Surrogate-model predictions

Calculations on Fdd2 Sr3P4(010) on P4/nmm PbBrF(001) with surrogate r²SCAN+rVV10 yield a work of separation of 0.42 J/m².
With surrogate r²SCAN+rVV10, we obtain for P-4m2 InGaP2(001) [zincblende (100)] on Fd-3m ZnGa2O4(100) a work of separation of 1.89 J/m².